Predictions of a model fitted to DFT for real and hypothetical materials (not first-principles results).

F15 Li2 Na3 Ni5 [P1, no. 1]
functional: ML-r2SCAN+U and HSE06
high-frequency dielectric constant: 2.15

LiAsTeO6 [P312]
functional: ML-HSE06
high-frequency dielectric constant: 3.34

Co3 O5 Zr1 [P6_3mc, no. 186]
functional: ML-r2SCAN+U and HSE06
high-frequency dielectric constant: 4.48

Ga5 Lu6 Nd3 O50 Si1 W9 [P2_1/c, no. 14]
functional: ML-r2SCAN and HSE06
high-frequency dielectric constant: 4.00

Cl6 Mn1 Rb1 V1 [C2/m, no. 12]
functional: ML-HSE06
high-frequency dielectric constant: 3.00

Cs2 K1 Na2 O6 Re1 [C2/m, no. 12]
functional: ML-HSE06
high-frequency dielectric constant: 3.27

CeNi2O(PO4)2 [C2]
functional: ML-HSE06
high-frequency dielectric constant: 3.81

Sr4Ca3Be2O10 [P42/mbc]
functional: ML-r2SCANh
high-frequency dielectric constant: 3.30

Be1 I8 Li6 [Fm-3m, no. 225]
functional: ML-HSE06
high-frequency dielectric constant: 3.83

Ra3In2UO9 [P-3m1]
functional: ML-r2SCAN and HSE06
high-frequency dielectric constant: 4.21

HfV2PbF9 [Pmn21]
functional: ML-HSE06
high-frequency dielectric constant: 2.73

Ba3 Lu2 Mg2 O11 Zn3 [P2, no. 3]
functional: ML-HSE06
high-frequency dielectric constant: 3.71

Cs1 Ni1 O2 [C2/c, no. 15]
functional: ML-r2SCAN
high-frequency dielectric constant: 3.92

As2 Ce2 Fe2 Ni1 O11 [Cm, no. 8]
functional: ML-HSE06
high-frequency dielectric constant: 4.08

Ba2Ra4Hf3TiGaO15 [P212121]
functional: ML-HSE06
high-frequency dielectric constant: 4.22

Ga1 N6 Sr2 W1 [P2_1/c, no. 14]
functional: ML-HSE06
high-frequency dielectric constant: 6.28

Ag2 Ni1 Se1 Si1 Te3 [Cm, no. 8]
functional: ML-r2SCAN
ion-clamped dielectric constant (r²SCAN): 12.6

Cr1 O5 Ti1 [Pnma, no. 62]
functional: ML-r2SCAN
high-frequency dielectric constant: 4.93

VO(HCO2)2 [P42_12, no. 90]
functional: ML-r2SCAN+U and HSE06
high-frequency dielectric constant: 2.78

Cl9 K3 Rb2 Sn1 [Cm, no. 8]
functional: ML-r2SCAN
high-frequency dielectric constant: 2.45

Ca2 F8 Ga1 Na1 [Cmmm, no. 65]
functional: ML-r2SCAN
high-frequency dielectric constant: 1.99

Ba3 Mo1 O6 [C2/m, no. 12]
functional: ML-HSE06
high-frequency dielectric constant: 4.23

Be1 Ge3 K1 N5 W1 [C2/m, no. 12]
functional: ML-HSE06
high-frequency dielectric constant: 6.10

lanthanum(III) molybdate [P-42_1m, no. 113]
functional: ML-r2SCAN
high-frequency dielectric constant: 3.19